ML estimates (not simulated directly):

| compound | space group | system | theory | remark | result |
|---|---|---|---|---|---|
| Ra<sub>2</sub>Sb<sub>2</sub>O<sub>7</sub> | Imma, orthorhombic | - | ML-DFT (r2SCAN) | - | bulk modulus B 131 GPa |
| La<sub>3</sub>SbO<sub>7</sub> | Pmmm, orthorhombic | - | ML-r²SCAN, without spin-orbit coupling, over all directions | - | effective mass of electrons 0.66 m_0 |
| interface of NaNbO<sub>3</sub> with K<sub>0.5</sub>Ag<sub>0.5</sub>SbO<sub>3</sub> grown on AgSbO<sub>3</sub>(001) | - | - | an ML model of a dielectric-dependent hybrid + spin-orbit coupling | this method failed a lab check | hole barrier from the first layer into the second layer -0.58 eV |
| Ti<sub>2</sub>PdO<sub>6</sub> | P4<sub>2</sub>/mnm, tetragonal | - | ML-DFT (r2SCAN) | - | high-frequency dielectric constant 8.8 |
| film of cubic TiN(100) on trigonal AlPO<sub>4</sub>(0001) | - | - | ML-r²SCAN+rVV10 | this method failed a lab check | separation work 1.60 J m-2 |
| non-crystalline Si<sub>0.79</sub>Nb<sub>0.21</sub>O<sub>2.105</sub> | - | - | ML-r²SCAN+rVV10 | a learned potential made the glass | Young's modulus 60 GPa |
| InTiSnCl<sub>6</sub> | C2, monoclinic | - | ML-r²SCAN+U | - | effective mass of electrons 8.4 m_0 |
| FeNi3Pt4 | I4/mmm | (116) surface | ML-DFT (r2SCAN) | - | workfunction 4.93 eV |